Y₆Mg₁₅Sc₅ (space group Immm, no. 71) by ML-DFT (r2SCAN) => plasma frequency ωp 2.10 eV
Cs₂UNpS₄ (space group P2/m, no. 10) by ML-r2SCAN+rVV10 => plasma frequency ωp 0.75 eV